Neural-network predictions for materials that may not exist (not calculations):

ML-r2SCAN+rVV10 and HSE06 run on copper trifluoride (C2/m) finished: static dielectric constant = 5.67